Estimates from a network trained on simulations for real and hypothetical materials (not calculations).

[an ML model of the study of a defect (r2SCAN, against HSE06's band edges)] rhombohedral NiGe₆₄ (R3̄m), Li interstitial defect (remark: further charges may be stable): formation energy of the defect with the Fermi level at mid-gap, under growth conditions that favour it = 0.61 eV
[ML-r2SCAN meta-GGA] hexagonal KZnAs (P6̄m2): static relative permittivity = 11.7
[ML-r2SCAN meta-GGA] trigonal CaTi₂CN₂ (P3̄m1): incompressibility = 213 GPa
[ML-r2SCAN meta-GGA] LiLa2SbS5 (Pnma): predicted band gap E_g = 1.52 eV